Estimates, from a fitted model

# ML-estimated electron work function [eV]; ML-estimated melting temperature T_m [K]; ML-estimated shear modulus G [gigapascals]; ML-estimated mean atomic volume [Å³]
AlSrO2F4 is 5.79 976 26 13.4
AlLu3 is 3.44 1519 32 25
Tb5V3O12 is 3.51 2381 73 12.4
TiGe is 4.20 1821 77 16.1
Ti3O2 is 3.54 2313 100 11.4
Cu3SiO3 is 5.35 1240 27 11.7
PbAgIn2SeF7 is 5.32 978 22 16.0
CuSbP2S6 is 5.29 768 15 22
Ru4Rh2C5 is 5.04 1648 110 10.6
KYbAlF6 is 3.92 1238 29 14.5
ScCuN2 (P63/mmc) is 4.16 1666 80 10.9
Co0.75Au0.25 is 4.76 1463 64 12.7
K4SmAl2Br13 is 4.65 717 5.7 34
AlS (P63/mmc) is 5.69 1371 21 21
CrTe3SiSe4 is 4.89 822 13 27
Rh8Sn is 4.92 2014 120 14.4